Surrogate-model predictions

We ran ML-estimated HSE06 on the nearest-neighbour configuration of Zr occupying one Hf site and the Si_O substitutional defect in monoclinic HfO2 in P21/c and found that its binding energy in the neutral charge state is 0.16 eV.
When the Ga_As substitutional defect and the V_Al defect on neighbouring sites in zinc-blende AlAs is calculated with estimated HSE06, the energy released by the reaction Ga_As(-1) + v_Al(-1) → Ga_As–v_Al(-2) is 1.09 eV.